Estimates for ideal, clean interfaces

Within surrogate r2SCAN+rVV10, the tantalum diboride (10-12)/Cu2HgSiS4 (010) interface (remark: this method failed a lab check: work of separation) is found to have a work of separation of 2.27 J/m².

I41/amd WB(001) on P-1 HfZrO4(110) [baddeleyite (110)] was studied in surrogate r2SCAN+rVV10 (remark: this method failed a lab check: work of separation), where its work of separation equals 1.45 J/m².

the Ni2In3 (0001)/Mg4Ta2O9 (0001) interface was studied in surrogate r2SCAN+rVV10 (remark: this method failed a lab check: work of separation), where its work of separation equals 0.65 J/m².

Within surrogate r2SCAN+rVV10, the interface between scandium (0001) and yttrium orthovanadate (100) (zircon type) (remark: this method failed a lab check: a work of adhesion's change between two substrates) is found to have a work of separation of 2.99 J/m².

Within surrogate r2SCAN+rVV10, the Zr2Se (010)/indium monoselenide (0001) [P-6m2] interface (remark: this method failed a lab check: work of separation) is found to have a work of separation of 1.69 J/m².

Within surrogate r2SCAN+rVV10, the interface between zirconium (0001) and tungsten trioxide (010) (monoclinic tungsten trioxide type) (remark: this method failed a lab check: a work of adhesion's change between two substrates) is found to have a work of separation of 3.54 J/m².